ML-r2SCAN predicts that amorphous 39.3MgO-38SiO2-16La2O3-6.7Al2O3 (mol%) (remark: a learned potential made the glass) has a predicted gap with tail states of 4.30 eV.
ML-r2SCAN+D3 gives amorphous Te22Sb18Si16Se38Ga6 (remark: a learned potential made the glass) a predicted band gap excluding tail states of 1.58 eV.
ML-r2SCAN+D3 predicts that amorphous Si17Zn9Se59Ge15 (remark: a learned potential made the glass) has a predicted band gap excluding tail states of 1.94 eV.
ML-r2SCAN predicts that amorphous 48.8Al2O3-45SiO2-6.2Y2O3 (mol%) (remark: a learned potential made the glass) has a predicted gap with tail states of 4.41 eV.
ML-HSE06 gives amorphous Ge14Al21Sb11S54 (remark: a learned potential made the glass) a predicted band gap excluding tail states of 2.52 eV.
ML-r2SCAN+D3 gives amorphous Ge21As13Se30Te36 (remark: a learned potential made the glass) a predicted band gap excluding tail states of 1.22 eV.
ML-r2SCAN+D3 gives amorphous As38Ge23Te27Se12 (remark: a learned potential made the glass) a predicted band gap excluding tail states of 1.15 eV.
ML-HSE06 gives amorphous 26Y2O3-47.3SiO2-19.1Ta2O5-7.6Al2O3 (mol%) (remark: a learned potential made the glass) a predicted gap with tail states of 5.20 eV.
ML-HSE06 gives amorphous Se17Si6Te77 (remark: a learned potential made the glass) a predicted band gap excluding tail states of 1.28 eV.
ML-r2SCAN+D3 predicts that amorphous Sb29Se4Te41S26 (remark: a learned potential made the glass) has a predicted band gap excluding tail states of 1.05 eV.
ML-r2SCAN gives amorphous Si0.61Al0.2Ti0.19O0.99N0.607 (remark: a learned potential made the glass) a predicted gap with tail states of 1.97 eV.
ML-HSE06 predicts that amorphous Sb60Al34Ti6 oxynitride with 28% N (remark: a learned potential made the glass) has a predicted gap with tail states of 2.87 eV.
ML-r2SCAN+D3 predicts that amorphous As32Ge17Ga9Te27Se15 (remark: a learned potential made the glass) has a predicted band gap excluding tail states of 1.21 eV.
ML-HSE06 gives amorphous Ge26Se74 (remark: a learned potential made the glass) a predicted band gap excluding tail states of 2.39 eV.
ML-HSE06 predicts that amorphous Si0.63Al0.3Sc0.07O1.507N0.205 (remark: a learned potential made the glass) has a predicted gap with tail states of 4.78 eV.
ML-r2SCAN gives amorphous La0.52Si0.48O1.265N0.316 (remark: a learned potential made the glass) a predicted gap with tail states of 3.45 eV.